According to ML-HSE06, the H_i defect in hafnium disulfide in Fd-3m (remark: further charges may be stable) has a (+1/0) thermodynamic transition level above the valence band edge of 1.42 eV.
At the ML-HSE06 level, the Zn_Se defect in ordered Cd0.5Zn0.5Te0.75Se0.25 in C2 (remark: further charges may be stable) shows a (+1/0) thermodynamic transition level above the valence band edge of 0.99 eV.
According to ML-HSE06, the V_N defect in ordered Sn0.5Si3.5N5 in Pc (remark: further charges may be stable) has a (+1/0) thermodynamic transition level above the valence band edge of 2.55 eV.
At the ML-HSE06 level, the F_Se defect in Mg3Se2S in Cc (remark: further charges may be stable) shows a (+1/0) thermodynamic transition level above the valence band edge of 3.15 eV.
At the ML-DD-RSH-CAM level, Mn on Ti's site in Ti7ZrO16 in P1 (remark: further charges may be stable) shows a (+1/0) thermodynamic transition level above the valence band edge of 0.74 eV.
According to ML-HSE06, the O_i defect in Cu2SiO3 in I4/mmm (remark: further charges may be stable) has a (+1/0) thermodynamic transition level above the valence band edge of 0.36 eV.
At the ML-r2SCAN with HSE06 band edges level, the Mg_Lu defect in perovskite lanthanum lutetium oxide (remark: further charges may be stable) shows a (+1/0) thermodynamic transition level above the valence band edge of 0.63 eV.
At the ML-r2SCAN with HSE06 band edges level, Tb on Cu's site in CuB3In2Se2 in P-4m2 (remark: further charges may be stable; 4f levels left out) shows a (+1/0) thermodynamic transition level above the valence band edge of 0.72 eV.
According to ML-r2SCAN with HSE06 band edges, O on N's site in SiN2 in Pa-3 (remark: further charges may be stable) has a (+1/0) thermodynamic transition level above the valence band edge of 1.73 eV.
According to ML-HSE06, Cl on O's site in Y2Si2O7 in P21/c (remark: further charges may be stable) has a (+1/0) thermodynamic transition level above the valence band edge of 5.37 eV.
At the ML-r2SCAN with HSE06 band edges level, Zr on Zn's site in Li3Zn2SbO6 in C2/m (remark: further charges may be stable) shows a (+1/0) thermodynamic transition level above the valence band edge of 3.98 eV.
At the ML-HSE06 level, the Br_Se defect in thorium selenide (Th2Se5) in Pbcn (remark: further charges may be stable) shows a (+1/0) thermodynamic transition level above the valence band edge of 1.37 eV.